{"compound": "yttrium molybdenum oxide Y5Mo2O12", "space_group": "C2", "system": "interstitial yttrium diffusion, ion charge: 3, path: the easiest", "method": "ML-r2SCAN+U on a learned potential's paths", "migration barrier [eV]": 2.22}
{"compound": "MgCdSe2", "space_group": "P-4m2", "system": "Se migration by the interstitial mechanism, path: the easiest", "method": "ML-r2SCAN+rVV10 on a learned potential's paths", "migration barrier [eV]": 0.38}
{"compound": "Y6WO12", "space_group": "R-3", "system": "Y migration by the vacancy mechanism, charge: 3, path: the easiest", "method": "ML-HSE06 on a learned potential's paths", "migration barrier [eV]": 2.61}
{"compound": "manganese indium oxide MnIn31O32", "space_group": "I4mm", "system": "oxygen diffusion via vacancies, ion charge: 2, path: the easiest", "method": "ML-HSE06 on a learned potential's paths", "migration barrier [eV]": 1.24}
{"compound": "Sc2RhAl", "space_group": "F-43m", "system": "Al migration by the vacancy mechanism, path: the easiest", "method": "ML-HSE06 on a learned potential's paths", "migration barrier [eV]": 1.42}
{"compound": "TaZnSr2O5F", "space_group": "Pc", "system": "interstitial fluorine diffusion, ion charge: -1, path: the easiest", "method": "ML-r2SCAN+rVV10 on a learned potential's paths", "migration barrier [eV]": 0.38}
{"compound": "Zr5CBi3", "space_group": "P63/mcm", "system": "zirconium diffusion via vacancies, path: the easiest", "method": "ML-r2SCAN on a learned potential's paths", "migration barrier [eV]": 2.15}
{"compound": "cesium sodium zinc phosphide CsNaZn2P2", "space_group": "P-3m1", "system": "interstitial sodium diffusion, ion charge: 3, path: the easiest", "method": "ML-r2SCAN on a learned potential's paths", "migration barrier [eV]": 0.38}
{"compound": "Si6Te10S", "space_group": "Pnma", "system": "tellurium diffusion via vacancies, ion charge: 2, path: the easiest", "method": "ML-r2SCAN+rVV10 on a learned potential's paths", "migration barrier [eV]": 0.95}
{"compound": "intermetallic V8Al3", "space_group": "C2/m", "system": "aluminum diffusion via vacancies, path: the easiest", "method": "ML-r2SCAN on a learned potential's paths", "migration barrier [eV]": 1.08}
{"compound": "TiAlNS2", "space_group": "P3m1", "system": "nitrogen diffusion via vacancies, path: the easiest", "method": "ML-r2SCAN on a learned potential's paths", "migration barrier [eV]": 1.79}
{"compound": "CdSb4Se4", "space_group": "P-3m1", "system": "antimony diffusion via vacancies, path: the easiest", "method": "ML-r2SCAN+rVV10 on a learned potential's paths", "migration barrier [eV]": 1.04}
{"compound": "Tl2Nb2BaSiO9", "space_group": "P21/c", "system": "niobium diffusion via vacancies, ion charge: 3, path: the easiest", "method": "ML-r2SCAN on a learned potential's paths", "migration barrier [eV]": 2.78}
{"compound": "BiLiAs2O7", "space_group": "C2", "system": "interstitial lithium diffusion, ion charge: 2, path: the easiest", "method": "ML-r2SCAN on a learned potential's paths", "migration barrier [eV]": 0.45}
{"compound": "HgLiAsO4", "space_group": "C2", "system": "oxygen diffusion via vacancies, ion charge: -2, path: the easiest", "method": "ML-r2SCAN on a learned potential's paths", "migration barrier [eV]": 0.77}
{"compound": "indium iridium oxide In6IrO12", "space_group": "R-3", "system": "oxygen diffusion via vacancies, ion charge: -2, path: the easiest", "method": "ML-HSE06 on a learned potential's paths", "migration barrier [eV]": 0.98}